Estimates for ideal, clean interfaces

Q: What does surrogate r2SCAN+rVV10 give for a CuPd(110) coating on calcium titanate (100) (remark: this method failed a lab check: a work of adhesion's change between two substrates)?
A: The interfacial cleavage energy is 1.1 J/m².

Q: What does surrogate r2SCAN+rVV10 give for Pnma PtSi(100) on Fddd RuGa2(001) (remark: this method failed a lab check: work of separation)?
A: The work of separation (WoS) is 2.9 J/m².

Q: What does surrogate r2SCAN+rVV10 give for Pm-3m YbHg(111) on P63/mcm Sc5Si3(0001)?
A: The work of separation (WoS) is 2.1 J/m².

Task: estimate the surrogate r2SCAN+rVV10 result for Sr₃BiN(110) (Pm-3m) covered by gallium oxide (01-12) (R-3c).
Answer: work of separation (WoS) 1.6 J/m²

Q: What does surrogate r2SCAN+rVV10 give for Fm-3m Co2MnSi(211) on Cmcm CaAg(010)?
A: The work of separation (WoS) is 2.5 J/m².

Task: estimate the surrogate r2SCAN+rVV10 result for lanthanum bismuthide (100) (Fm-3m) covered by Pt₂Ge(10-11) (P-62m).
Answer: work of separation (WoS) 2 J/m²

Task: estimate the surrogate r2SCAN+rVV10 result for lanthanum fluoride selenide (10-12) (P6₃/mmc) covered by AuSn(0001) (P6₃/mmc) (remark: this method failed a lab check: work of separation).
Answer: work of separation (WoS) 1.1 J/m²

Task: estimate the surrogate r2SCAN+rVV10 result for lutetium niobate (010) (C2/c) covered by HfGeTe₄(010) (Cmc2₁).
Answer: work of separation (WoS) 0.2 J/m²

Task: estimate the surrogate r2SCAN+rVV10 result for a tin(100) coating on Sr-terminated strontium zirconate (101) (remark: this method failed a lab check: a work of adhesion's change between two substrates).
Answer: interfacial cleavage energy 0.8 J/m²

Q: What does surrogate r2SCAN+rVV10 give for Ge₂ON₂(110) (Cmc2₁) covered by silicon nitride (10-10) (P6₃/m)?
A: The work of separation (WoS) is 1.8 J/m².

Task: estimate the surrogate r2SCAN+rVV10 result for zinc tin phosphide (110) (I-42d) covered by Gd₃BiO₃(100) (C2/m).
Answer: work of separation (WoS) 1.3 J/m²

Q: What does surrogate r2SCAN+rVV10 give for TmTl(110) (Pm-3m) covered by tin(110) (I4₁/amd)?
A: The work of separation (WoS) is 1.7 J/m².

Task: estimate the surrogate r2SCAN+rVV10 result for dimolybdenum carbide (101) (Pbcn) covered by palladium(111) (Fm-3m).
Answer: work of separation (WoS) 4.1 J/m²

Q: What does surrogate r2SCAN+rVV10 give for AlInAs₂(112) (P-4m2) [zincblende (110)] covered by Mo₃B₂(201) (P4/mbm) (remark: this method failed a lab check: work of separation)?
A: The work of separation (WoS) is 2.1 J/m².

Q: What does surrogate r2SCAN+rVV10 give for Ta₃B₂(100) (P4/mbm) covered by YPt₃(110) (Pm-3m)?
A: The work of separation (WoS) is 4.9 J/m².

Task: estimate the surrogate r2SCAN+rVV10 result for Fm-3m ScB12(100) on P6/mmm TiB2(0001).
Answer: work of separation (WoS) 5.8 J/m²